Machine-learning estimates, not calculations

At the surrogate DFT-HSE06 level, Ni on Cd's site next to interstitial N in zinc-blende CdTe (F-43m) (remark: shallow levels aren't counted) shows a transition level ε(0/−) measured from the VBM of 0.65 eV.
According to estimated DFT-HSE06, the vacancy–Te complex (V_{Ge}–Te_{Ge}) in α-germanium has a binding energy Eb for Te_{Ge}^{••} + V_{Ge}′ ⇌ (Te_{Ge}–V_{Ge})^{•} (isolated defects minus complex) of 1.75 eV.